Estimates, from a fitted model

Table. ML-estimated thermal conductivity [W/m·K].
KCaBi = 1.77
CaMgGe$_2$O$_6$ = 5.4
Cu$_{0.45}$Ag$_{0.5}$Al$_{0.96}$Ga$_{0.04}$S$_2$ = 1.22
cobalt(I) chloride = 3.85
Zn$_4$OBr$_6$ = 1.03
Gd$_2$Tm$_2$Er$_2$Si$_6$O$_{21}$ (C2/m) = 3.17
InEuO$_3$ = 6.7
LiY$_{0.24}$Lu$_{0.76}$F$_4$ (I4$_1$/a) = 4.00
YAuCr (F-43m) = 2.82
Ho6Zn2Co3Ge7 = 6.4
BiLiTeO = 1.19
Ba5Nd4Sb2O14 = 1.11
CeNa$_2$Cl$_6$ = 1.32
YSbSe$_2$O = 1.65
Bi$_2$Cs$_3$I$_6$Br$_3$ = 0.201
Zr$_{1.12}$Ir$_{0.98}$Sb$_{0.36}$Ge$_{0.54}$ (F-43m) = 4.63